# Output of a DFT surrogate for known or invented materials (not simulated directly)

ML-r2SCAN run on RbCaPO4 in Cmcm finished: hole mass = 3.3 m_e
ML-r2SCAN+rVV10 run on monoclinic FrRb3Ag2Bi2 in Pm finished: electron effective mass = 0.268 electron masses
ML-r2SCAN run on monoclinic La30HfZr2Ge9Bi10 in Pm finished: estimated band gap = 0.00 eV
ML-r2SCAN+rVV10 run on bilayer CuReN2H3 (remark: this method failed a lab check) finished: work of separation = 0.451 J/m²
ML-r2SCAN run on monoclinic GaNbO4 in C2/m, Ga_Nb + Nb_Ga antisite pair, charge: 0 finished: energy to exchange two nearby atoms = 1.53 eV
ML-r2SCAN run on trigonal Ta4Fe2Mo3 in P-3m1, (01-12) facet finished: surface energy = 2.94 J/m²
ML-HSE06 run on Sr5Ta4O15 in P-3c1, neutral O vacancy, O-rich finished: formation energy = 6.39 eV
ML-HSE06 run on monoclinic ErMoO4Cl in C2/m, substitutional selenium on the chlorine site (SeCl) (remark: further charges may be stable; 4f levels left out) finished: transition level above valence band (+1/0) = 2.18 eV
ML-r2SCAN+U run on tetragonal Ni(GeO)2(PO4)2·4H2O in I4/m (remark: without LO-TO splitting) finished: highest zone-center phonon = 3709 cm⁻¹
ML-r2SCAN+rVV10 run on triclinic ordered BeCdSn2Sb0.125P3.875 in P1 finished: mean linear thermal expansion at 300 K = 5.3 ppm/K
ML-r2SCAN run on orthorhombic FeAuSi in Pnma, (1 0 1) facet finished: work function = 4.75 eV
ML-HSE06 run on monoclinic Zr5WS13 in C2 finished: electronic permittivity = 8.2
ML-r2SCAN run on LaTi7Fe7Ge7Ir7Ru in Pmmn (remark: without LO-TO splitting) finished: highest zone-center phonon = 330 cm⁻¹
ML-r2SCAN+rVV10 with HSE06 band edges run on Ca-ended CaTiO3(010) (orthorhombic perovskite structure) with a Sb(0001) overlayer finished: electron barrier = 2.35 eV
ML-r2SCAN with HSE06's shift run on amorphous antimony-phosphorus (58 at.% Sb and 42 at.% P) (remark: a learned potential made the glass; this method failed a lab check) finished: estimated Tauc gap = 0.29 eV
ML-HSE06 run on orthorhombic ordered Ba0.5Ca0.5TiO3 in Pmn21, (0 1 0) facet, from the bulk band edges finished: ionization energy = 6.82 eV
ML-r2SCAN run on tetragonal CaY2Co2ThO8 in P4/nbm, (1 1 3) facet finished: ionization energy = 4.26 eV
ML-r2SCAN run on cubic Rb3SiSn2O9 in Pm-3m, (3 1 0) facet finished: surface energy = 0.58 J/m²
ML-r2SCAN, from the Fermi surface run on tetragonal La2AgAl7 in P4mm finished: mean plasma frequency = 2.71 eV
ML-r2SCAN run on orthorhombic Bi24O33(VO4)2 in P222 finished: shear modulus = 30.0 GPa
ML-r2SCAN+rVV10 on a learned potential's paths run on cubic Al in Pm-3n, aluminum vacancy migration, path: the easiest finished: migration barrier = 0.48 eV
ML-PBE0 run on AlHf2NbO8 in Immm finished: static dielectric constant = 38.1
ML-r2SCAN run on Sc4Ru2S5O5 in Pnma finished: bulk modulus = 135 GPa
an ML model of a dielectric-dependent hybrid with spin–orbit coupling run on KNbO3/YInO3 heterojunction, pseudomorphic on PbTiO3(001) (remark: this method failed a lab check) finished: electron barrier from the first layer into the second = 2.08 eV